Every entry in this file is a machine-learned estimate of what the listed functional would return, not a calculated or measured result. Some random noise has been added.

Method: surrogate r²SCAN; property: segregation energy (negative when the best interface site is more stable than a site inside the semiconductor); structure: one ruthenium atom in an interstitial position in the interfacial region of Ni3Sb/Si(001) (remark: an idealized interface); value: -2.25 eV.
Note that the surrogate HSE06 binding energy (positive if they attract) (between neutral defects) for the Ru_{In}–B_{i} complex in cubic In2O3 is about 0.47 eV.
When Sn(100) in contact with rock salt-structured ZrN(001) across an interface containing 9.5 atoms of silicon per square nanometre (remark: this method has passed no lab check, and failed one on pairs that react) is treated with surrogate r2SCAN+rVV10, the work of separation is about 1.07 J/m2.
For the interfacial segregation energy (energy at the preferred interface site, taking the semiconductor interior as zero) of an extra nitrogen atom between lattice sites at the buried interface of Ni4B3 (relaxed from COD 1510942)-covered Si(001) (remark: an idealized interface), surrogate r²SCAN yields -1.54 eV.
Applied to an O–Sb defect pair (OGe–SbGe) in germanium, surrogate HSE06 gives the E$_b$ (neutral defects, positive means attraction) as 0.8 eV.
With exchange and correlation described by surrogate HSE06, the E_b for neutral defects (> 0 is attractive) for the Pd–Co complex (Pd_{Ge}–Co_{Si}) in zinc blende Si₀.₅Ge₀.₅ (ordered alloy phase) is 0.6 eV.
In surrogate r²SCAN, the segregation energy (minimum dopant energy over interface sites minus its energy within the semiconductor) associated with interstitial titanium in the interfacial region of Ta/SiGe(110) (remark: an idealized interface) is -2.3 eV.
With exchange and correlation described by surrogate r²SCAN, the interfacial segregation energy (energy at the preferred interface site, taking the semiconductor interior as zero) for iron at an interstitial site located at the SiGe(110)/RuO2 boundary (remark: an idealized interface) is -2.4 eV.
Entry for Cl on Si's site next to S on Si's site in diamond cubic Si (Fd-3m): surrogate HSE06 pairing energy for neutral defects (positive if bound) = about 2.4 eV.
The short answer is that the surrogate r²SCAN interfacial dopant segregation energy for the Eu/Si(001) interface with the H_i defect (remark: an idealized interface) is about -4.8 eV.
Note on the defect formed when a single Te vacancy captures one molybdenum atom adsorbed on the sheet in monolayer MoTe2: association energy (energy released on pairing, with all species neutral) with surrogate HSE06 is 1.6 eV.
Surrogate HSE06 predicts the pair binding energy (neutral defects, > 0 is attractive) for Br on Si's site next to interstitial F in diamond cubic Si (Fd-3m) to be 2.7 eV.
The predicted binding energy for neutral pair from neutral constituents (positive = bound) for silver at an interstitial site complexed with a bromine atom occupying a selenium lattice site in 2H-tungsten diselenide, using surrogate HSE06, is about 0.1 eV.
What does surrogate r²SCAN give for the segregation energy (dopant energy at the best interface site minus that inside the semiconductor) of a substitutional beryllium atom at the interface of Ge(110) with an overlayer of NiSi (remark: an idealized interface)? about -1.0 eV.
The surrogate r2SCAN+rVV10 prediction for the work of separation of Al(111) on CrB-structured TaB(101) with 5.9 atoms/nm² of aluminum where the two meet (remark: this method has passed no lab check, and failed one on pairs that react) is 2.2 J/m2.
This section concerns Pt(111) deposited over a sheet density of 1.9e14 fluorine atoms per cm² on delafossite-structured PdCoO2(01-12) (remark: not checked against measurements), whose separation energy per unit area (after relaxation, impurity kept on the side that minimizes the energy) in surrogate r²SCAN is 1.1 J/m2.
This section concerns the Ni_{Ge}-Cu_{Ge} complex in Ge, whose binding energy of the complex for neutral defects (energy cost of separating the pair) in surrogate HSE06 is about 0.1 eV.
Note on bismuth at a site normally held by Si sitting between the a-Ca0.8Ge0.2O1.2 film and the SiGe(001) surface (remark: an idealized interface; a learned potential made the glass): energy of segregation (dopant at the optimal interface site minus dopant in the semiconductor) with surrogate r²SCAN is about -0.09 eV.
